# Estimates from a network trained on simulations (not first-principles results)

ML-HSE06 + spin-orbit coupling run on interface of GaAsSb (Sb content 62.5%) with InAlAs (In content 50%) on a (001) In0.625Al0.375As substrate (remark: this method failed a lab check) finished: valence band offset (first layer relative to the second layer) = 0.74 eV
ML-DFT (PBEsol) run on PtIr2O6 (P42/mnm) finished: predicted bandgap = 0.00 eV
ML-r²SCAN with HSE06 band edges run on HfPt3/O-terminated diamond(111) (remark: this method failed a lab check) finished: n-SBH = 3.82 eV
ML-HSE06 hybrid DFT run on Cd7Li8BaBr21F3 (P-1, no. 2) finished: predicted bandgap = 4.02 eV
an ML model of a dielectric-dependent hybrid + spin-orbit coupling run on PbHfO3/LaGa0.75Sc0.25O3 on SrSnO3(001) (remark: this method failed a lab check) finished: valence band offset (first layer relative to the second layer) = 0.86 eV
ML-r2SCAN meta-GGA run on NbTa7Si4 (Fddd, no. 70) (remark: without LO-TO splitting) finished: highest-frequency Γ mode without LO–TO splitting = 446 cm-1
ML-r²SCAN+rVV10 run on Cu3Au(111) in contact with ZnF2(100) (remark: this method failed a lab check) finished: work of separation W_sep = 0.55 J m-2
ML-r2SCAN meta-GGA run on AuCa2N (R3m, no. 160) finished: electronic dielectric constant = 11.7